- CaTh(BO$_3$)$_2$ (space group Pmn2$_1$): ML-HSE06 high-frequency dielectric constant ε$_∞$ 3.26
- LiBaH$_3$ (lithium barium hydride) (space group Cmcm): ML-r²SCAN ion-clamped dielectric constant (r²SCAN) 4.04
- Ag$_3$Mg$_2$SbO$_6$ (space group Pbam): ML-HSE06 high-frequency dielectric constant ε$_∞$ 4.36
- LiReO4 (space group P-3m1): ML-r²SCAN ion-clamped dielectric constant (r²SCAN) 2.72
- CaVO$_3$ (space group P2$_1$/m): ML-HSE06 high-frequency dielectric constant ε$_∞$ 3.75
- Ga$_3$NbO$_7$ (space group C222$_1$): ML-HSE06 high-frequency dielectric constant ε$_∞$ 4.19
- Ba$_2$As$_2$TeO$_9$ (space group P$\bar{1}$): ML-HSE06 high-frequency dielectric constant ε$_∞$ 3.18
- double perovskite strontium gallium tantalate (space group Fm$\bar{3}$m): ML-HSE06 high-frequency dielectric constant ε$_∞$ 3.99
- ZnNiPd$_2$F$_8$ (space group P$\bar{1}$): ML-r²SCAN high-frequency dielectric constant ε$_∞$ 3.31
- Ag$_4$I$_3$Br (space group I$\bar{4}$2m): ML-r²SCAN+rVV10 and HSE06 high-frequency dielectric constant ε$_∞$ 4.35
- RbCe3CuSe6Br8 (space group Pbcm): ML-r²SCAN and r²SCAN+rVV10 high-frequency dielectric constant ε$_∞$ 5.55
- CoSnNbO6 (space group P21212): ML-r²SCAN+U and HSE06 high-frequency dielectric constant ε$_∞$ 5.38
- Cu$_4$Mg$_2$V$_6$O$_{21}$ (space group P1): ML-r²SCAN high-frequency dielectric constant ε$_∞$ 4.44
- CsH$_5$P$_2$O$_8$ (space group C2/c): ML-HSE06 high-frequency dielectric constant ε$_∞$ 2.20
- RaSi$_6$ON$_8$ (space group Imm2): ML-HSE06 high-frequency dielectric constant ε$_∞$ 3.86
- NbOCl$_3$ (niobium(V) oxychloride) (space group P$\bar{4}$2$_1$m): ML-r²SCAN and r²SCAN+rVV10 high-frequency dielectric constant ε$_∞$ 3.65
- MgCd$_2$P$_4$WO$_{16}$ (space group C2/m): ML-r²SCANh high-frequency dielectric constant ε$_∞$ 3.05
- Ca6NbRuO14 (space group P-42m): ML-r²SCAN ion-clamped dielectric constant (r²SCAN) 5.29
- KSnPS4 (space group P21): ML-r²SCAN high-frequency dielectric constant ε$_∞$ 5.16
- YZnGaO$_4$ (space group R3m): ML-r²SCANh high-frequency dielectric constant ε$_∞$ 3.69
- CsBa$_2$AlO$_4$ (space group P2$_1$3): ML-HSE06, on the structure from r²SCAN+U high-frequency dielectric constant ε$_∞$ 3.23
- Cs8BaTi2O9 (space group P-1): ML-HSE06 high-frequency dielectric constant ε$_∞$ 3.02
- Ba$_6$Mn$_5$O$_{16}$ (space group Cmce): ML-HSE06 high-frequency dielectric constant ε$_∞$ 4.64
- GdInGaAlO$_6$ (space group P2$_1$): ML-HSE06 high-frequency dielectric constant ε$_∞$ 3.94
- CuZnSiO$_4$ (space group Cmcm): ML-r²SCAN ion-clamped dielectric constant (r²SCAN) 3.93
- Si$_3$B$_2$SbP$_5$ (space group I$\bar{4}$2d): ML-HSE06 high-frequency dielectric constant ε$_∞$ 10.6
- Pb$_2$O$_3$ (lead sesquioxide) (space group P2$_1$/c): ML-r²SCAN ion-clamped dielectric constant (r²SCAN) 6.57
- SbO$_2$ (diantimony tetroxide) (space group C2/c): ML-r²SCAN high-frequency dielectric constant ε$_∞$ 4.90
- Ga$_4$Sb$_3$As (space group Pmn2$_1$): ML-r²SCAN and r²SCAN+rVV10 high-frequency dielectric constant ε$_∞$ 14.2
- SeS$_2$ (selenium disulfide) (space group R$\bar{3}$m): ML-HSE06+D3 high-frequency dielectric constant ε$_∞$ 14.3
- Au$_3$CuMgBeAl$_4$Se$_2$S$_8$ (space group P1): ML-r²SCAN ion-clamped dielectric constant (r²SCAN) 6.34
- BaScSe$_2$F (space group P4/mmm): ML-HSE06 high-frequency dielectric constant ε$_∞$ 5.73